Estimates, from a fitted model

Columns: ML-estimated compression modulus [GPa]; ML-estimated Debye temperature [kelvins]
Fe0.62Mg1.38SiO4, 137, 648
Tl2ScP4, 45.3, 223
CsYZn2, 21.2, 151
ORb₇, 3.75, 72.1
Co3Se, 115, 321
HfAg2 (space group I4/mmm), 123, 250
Yb0.5Ho0.5Al2Pd5, 150, 289
CHo₂Sb₆Si₄, 61, 255
Nb3Fe, 204, 384
K2Sc2B2O7, 82, 497
Mg₀.₉Ga₂.₁O₄, 186, 621
Ir₄LaSb₁₂, 106, 255
Au₆Gd₈O₂₁, 140, 321
FeGaMg₅Nd₃O₁₂, 151, 524
MgS₅Zr₂, 70, 335
ZnAsS, 46.1, 283